# Values estimated by a neural network for possibly hypothetical materials

When Sr2VSe4 in P21/m (at 300 K) is calculated with ML-r2SCAN+rVV10, the monoisotopic lattice thermal conductivity is 0.97 W/m-K. When MgSc2Bi2Te7 in P-3m1 (at 300 K) is calculated with ML-r2SCAN+rVV10, the monoisotopic lattice thermal conductivity is 1.87 W/m-K. We ran ML-r2SCAN+rVV10 on orthorhombic Sr7SnP6 in Ibam, no. 72 (at a temperature of 300 K) and found that its monoisotopic lattice thermal conductivity is 1.24 W/m-K. We ran ML-DFT-r2SCAN on cotunnite-type barium dihydride (at a temperature of 300 K) and found that its monoisotopic lattice thermal conductivity is 5.7 W/m-K.